Estimated by a model fitted to DFT

Within estimated r2SCAN+rVV10, titanium monosilicide (001) on ruthenium aluminide (111) is found to have a work of separation of 5.12 J/m².
Sr2ZnN2(110) on zinc cyanamide (110) was studied in estimated r2SCAN+rVV10, where its work of separation equals 1.3 J/m².
Within estimated r2SCAN+rVV10, Fm-3m NaI(100) on F-43m ZnSe(100) is found to have a work of separation of 0.27 J/m².
yttrium oxyfluoride (0001) on zinc oxide (0001)A was studied in estimated r2SCAN+rVV10, where its work of separation equals 1.01 J/m².
Within estimated r2SCAN+rVV10, HoTl(110) on SmSF(001) (remark: this method failed a lab check: work of separation) is found to have a work of separation of 1.52 J/m².
P213 RuGe(100) on P2/c YTaO4(11-1) was studied in estimated r2SCAN+rVV10, where its work of separation equals 0.98 J/m².
IrGe(101) on titanium disilicide (001) (Cmcm) was studied in estimated r2SCAN+rVV10, where its work of separation equals 3.28 J/m².
Within estimated r2SCAN+rVV10, tetragonal yttrium disilicide (001) on praseodymium oxyiodide (001) (remark: this method failed a lab check: work of separation) is found to have a work of separation of 0.31 J/m².
Zr3AlN(021) on Nb3B2(100) was studied in estimated r2SCAN+rVV10, where its work of separation equals 4.32 J/m².
dinickel silicide (001) on bismuth iridate (110) was studied in estimated r2SCAN+rVV10, where its work of separation equals 3.3 J/m².
Within estimated r2SCAN+rVV10, R-3m PdCoO2(01-12) on P-6m2 NbN(10-10) is found to have a work of separation of 2.44 J/m².
antimony telluride (0001) on cubic zinc sulfide (110) was studied in estimated r2SCAN+rVV10, where its work of separation equals 0.27 J/m².